Estimates, from a fitted model

Columns: ML-estimated elastic constant c44 [GPa]; ML-estimated highest phonon frequency [cm⁻¹]; ML-estimated linear expansion coefficient [10⁻⁶ K⁻¹]; ML-estimated average volume per atom [Å³]; ML-estimated bulk modulus B [GPa]
Sb7Nb3 is 75 254 9.6 22.7 106
Zn2Ge (zinc germanide) [Fm-3m] is 40.0 178 17.5 17.94 72
Sn7Br2F12 is 8.7 447 26.6 20.0 17.6
ScI3 is 7.1 248 24.7 38.3 13.9
LaP3 (lanthanum phosphide) is 30.9 434 10.4 21.5 63
intermetallic Zn0.9Co0.1 is 50 250 21.0 14.13 96
intermetallic MoCoNi is 108 288 9.4 12.23 238
CdNiS2 (cadmium nickel sulfide) is 25.5 324 14.1 17.62 70
intermetallic PtV2 is 96 309 8.9 14.16 237
F3Si is 4.65 882 26.3 16.02 11.1
TlFeF3 (thallium iron fluoride) is 27.3 393 17.4 14.77 73
Ca2YAl2C (calcium yttrium aluminum carbide) is 46.2 464 11.5 22.6 64
Fe0.2Co0.8 is 115 276 10.0 11.38 174
CaF3Tl is 22.4 403 20.7 17.35 49.3
Sr5H2I3F5 is 25.9 746 25.1 21.3 40.8
Pr2Co2Se2O3 is 38.8 512 12.2 16.55 82
La2Ti2Se7 (lanthanum titanium selenide) is 26.8 279 16.1 23.9 61
B2SeS2 is 8.1 1034 14.6 21.1 16.0
intermetallic GdFe10Ti2 [I4/mmm] is 77 348 12.0 13.53 150
K3Ca3Al2F15 (potassium calcium aluminum fluoride) is 26.5 613 17.8 14.31 53
Pb0.8Si0.2C [P6_3mc] is 34.2 1071 6.8 18.18 88
LaCr2Si2Se is 66 385 13.5 18.09 93
europium triiodide [R-3] is 6.9 146 25.5 41.1 15.2
intermetallic Mn0.85Cr0.15 is 101 315 18.6 12.70 110